A fitted model's guesses for possibly hypothetical materials (not calculations)

At the ML-r²SCAN+rVV10 level, YV2S4 [C2/m] shows an elastic shear modulus of 44.9 GPa. At the ML-r²SCAN+U level, SrTa16Ir7O48 [C2/m] shows an elastic shear modulus of 93 GPa. At the ML-r²SCAN+rVV10 level, LiAu2Bi8Sb [P3m1] shows an elastic shear modulus of 13.9 GPa. According to ML-r²SCAN+rVV10, K5Zn2MoAs2O13 [P2_1/m] has an elastic shear modulus of 20.3 GPa. At the ML-r²SCAN level, YCoGa5 [P4/mmm] shows an elastic shear modulus of 63 GPa. At the ML-r²SCAN level, RuIr6As [Pm-3m] shows an elastic shear modulus of 170 GPa. At the ML-r²SCAN level, Tm4Ni2InSi4 [P1] shows an elastic shear modulus of 66 GPa. According to ML-r²SCAN, Sn6P4Rh10Br [C2/c] has an elastic shear modulus of 58 GPa.